Estimates, from a fitted model

Each compound, then its ML-estimated band gap [electron-volts]
Co3Te3As5, 0.45
CsYZnO3 (space group Cmcm), 4.54
K0.13Li0.52Bi0.45I2, 1.86
LaNa3Cl6, 6.49
BaY2Te5O13.72S0.28, 3.73
Cd3Tl2Te4, 1.30
CuIn0.55Al0.45Se2, 1.58
Ba(BiO2)2, 3.00
Ge2.3Si0.7N4, 3.77
FeBr0.5I1.5, 4.43
Sr1.66Ba0.34ZnSeO6, 4.05
CoK3O2, 1.45
BiSbTmS4Br, 1.41
Li2CdSe4Si, 2.82
AgRh0.99Pt1.01Se4, 0.55
Ga1.88Fe0.12O3, 4.09
Cu2Sn0.1Ge0.9S3, 1.55
Cu2RbCl3 (space group No. 63), 4.18
Co0.1Cd0.9In2O4, 2.69
Sr7H12Br2, 4.01
EuCu0.99In1.01N2, 0.82
Sn0.7Ti0.3O2, 3.51
SnGa2BaTe6, 0.87
CuGaS0.4Se1.6, 1.84
IrNa3ClO4 (space group No. 129), 1.44
EuIn2Si4Ir4 (space group No. 121), 0.31
Mn2NaCu3O6, 1.09
La2Mn0.75Cu0.25S2O2, 1.91
In0.78Al0.22As0.3P0.7, 1.65
NiK2S2, 1.72
NbO2I, 1.71
Co2LiRbO3, 2.22